# Properties predicted by machine learning for known or invented materials

SrZrPd₂Sb₂ (I4̄2d, no. 122), temperature: 300 by ML-r²SCAN -> lattice contribution to the thermal conductivity at 300 K (directional average, single isotope per element, r2SCAN + BTE) 2.3 W/(m·K)